Read every value below as a machine-learned estimate of what the stated method would give, not as a calculation or measurement. Some random noise has been added.

For the bulk-to-interface transfer energy (dopant energy at the best interface site minus that in the semiconductor) for an extra S atom between lattice sites at the boundary between Si(111) and a film of WGe2 (MoSi2 type) (remark: an idealized interface), the estimated DFT (r2SCAN) value is -2.4 eV.
For the best-site segregation energy of an interface between TaAl3 (relaxed from COD 4312726) and Si(100) containing Nb at an interstitial site (remark: an idealized interface), estimated DFT (r2SCAN) yields about -2.0 eV.
For the segregation energy (energy change on moving the dopant from inside the semiconductor to its most stable interface site) for an extra Li atom between lattice sites where Mg meets SiGe(100) (remark: an idealized interface), the estimated DFT (r2SCAN) value is -1.18 eV.
Going by estimated DFT (r2SCAN), the interfacial segregation energy (energy at the preferred interface site, taking the semiconductor interior as zero) for an interface between Lu3Si5 (AlB2 type with ordered vacancies) and Ge(111) containing the F interstitial (remark: an idealized interface) should be -2.9 eV.
If you need the interfacial segregation energy (energy at the preferred interface site, taking the semiconductor interior as zero) for B at an interstitial site at the Si(100) face beneath a layer of Y2In (remark: an idealized interface), estimated DFT (r2SCAN) gives -3.51 eV.
Method: estimated DFT (r2SCAN); property: segregation energy (final minus initial energy as the dopant leaves the semiconductor interior for the best interface site); structure: Se substituting for Si at the junction of TiSe (relaxed from COD 1538229) and Si(100) (remark: an idealized interface); value: -2.7 eV.
Within estimated DFT (r2SCAN), the segregation energy per dopant atom for the Pd interstitial at the plane of contact between Nb3In and Si(111) (remark: an idealized interface) comes to -2.1 eV.
Estimated DFT (r2SCAN) | one Pt atom in an interstitial position located at the Si(100)/Ca boundary (remark: an idealized interface) | segregation energy per atom (most stable interface position minus a position inside the semiconductor) | -3.1 eV
Question: For an extra W atom between lattice sites where VNi2Ga (relaxed from COD 1522462) meets SiGe(110) (remark: an idealized interface), what is the interface segregation energy (referenced to the dopant inside the semiconductor, negative if the best interface site attracts it) in estimated DFT (r2SCAN)? Answer: -1.9 eV.
Property: segregation energy (dopant energy at the best interface site minus that inside the semiconductor); system: the P_Si substitutional defect at the Si(100) face beneath a layer of Zr0.7La0.3O1.85 (remark: an idealized interface; a learned potential made the glass); estimated DFT (r2SCAN) value: about -0.4 eV.
In the estimated DFT (r2SCAN) description of Se at a site normally held by Si at the buried interface of YAs-covered Si(100) (remark: an idealized interface), the bulk-to-interface segregation energy is about -3.14 eV.
Within the estimated DFT (r2SCAN) approximation, the segregation energy per dopant atom for substitutional Mg on the Si site at the boundary between Si(110) and a film of Ta3Au (remark: an idealized interface) takes the value about -3.1 eV.
Evaluating the best-site segregation energy for the HfGe2 (C49)/Si(110) heterointerface hosting a substitutional As atom (remark: an idealized interface) with estimated DFT (r2SCAN) gives -1.15 eV.
